crystal; space group; case; method; remark; result
GaSbMoO6; P42nm, no. 102; absolute temperature 300 K; ML-r2SCAN+U; -; median phonon scattering time for heat-carrying modes 12 ps
Tl2CuRh3O8; P63/mmc; -; ML-r²SCAN; -; maximum local magnetic moment 0.37 μB
Zn2Ge2As3P; C2, no. 5; lithium dopant on a zinc site; ML-r2SCAN with HSE06 band edges; further charges may be stable; (0/−) charge transition level below the CBM 1.3 eV
Ce(001)/ζ-Fe2N-type V2C(110) interface; -; -; ML-r2SCAN+rVV10; this method failed a lab check; work of adhesion (capped at twice the metal surface energy) 3.0 J/m2